Output of a DFT surrogate for known or invented materials (not simulated directly).

With ML-r²SCAN, we obtain for GaTi2Zn (space group No. 123) a volume-normalized absorption cross section of a small nanosphere in water (400–700 nm) of 14.9 μm²/μm³.

With ML-r²SCAN, we obtain for FSn2Ti8 (space group No. 12) a volume-normalized absorption cross section of a small nanosphere in water (400–700 nm) of 14.0 μm²/μm³.